# Machine-learning estimates

Formula  Space group  Functional  Imaginary part of the interband dielectric function at 5 eV
Rh5Zr2GeB2  P4/mbm, No. 127  ML-r²SCAN  12
CrNi2Ge  Fm-3m, No. 225  ML-r²SCAN  9
GaPd2Mg  Fm-3m, No. 225  ML-r²SCAN  5.8
AuRh3  Imm2, No. 44  ML-r²SCAN  4.6
SnZn3La4  R-3m, No. 166  ML-r²SCAN  6.3
PbBi5  Cmmm  ML-r²SCAN+rVV10  2.9
Mo14Fe15Mn7Sc3  Cm, No. 8  ML-r²SCAN  11
VSc6O12  P3m1, No. 156  ML-r²SCAN  2.4
Hf6Zr2FeSiSnRh  P4mm, No. 99  ML-r²SCAN  10
AuIn3Y2  Pmm2, No. 25  ML-r²SCAN  6.9
Zr2Mn3Al10In2Sn3  P4/nmm  ML-r²SCAN  10
MgGe4Bi2  Cmmm  ML-r²SCAN+rVV10  6.3
Sr6TiSi2Ge4Rh  P2/m, No. 10  ML-r²SCAN  6.5
In2Zn2Ag  P-1, No. 2  ML-r²SCAN  1.9
Ag8ZnLaBa7  P2/c, No. 13  ML-r²SCAN  3.5
CuAs2O6  P42/mnm, No. 136  ML-r²SCAN  3.1
AlGaNb4  P4/mmm, No. 123  ML-r²SCAN  11
Mg2TiNb3  R-3m  ML-r²SCAN  8.1
Al2BaNi3  P4/mmm, No. 123  ML-r²SCAN  5.7
MgIn3Ga2Ir2  P4/mmm  ML-r²SCAN  10
RuAl4Lu  F-43m, No. 216  ML-r²SCAN  11
Zn16Al8Y3Sr9  C2/m, No. 12  ML-r²SCAN  4.6
NbTe4As2Pb  Ibca, No. 73  ML-r²SCAN  6.2
Nb4NTe5  C2/m, No. 12  ML-r²SCAN  10
Ga8Nb3Rh  P3m1, No. 156  ML-r²SCAN  15
GaMo3  P63/mmc, No. 194  ML-r²SCAN  12
Ga9Pt2Ca3  Immm, No. 71  ML-r²SCAN  7.3
AgAl6O9  P2/m  ML-r²SCAN  0.71
La2PdIn3  P63/mmc  ML-r²SCAN  8.4
Sc5Y2  C2/m, No. 12  ML-r²SCAN  4.0
PtMgSr  P-62m, No. 189  ML-r²SCAN  3.6
GaCu2Sr2  C2/c, No. 15  ML-r²SCAN  4.1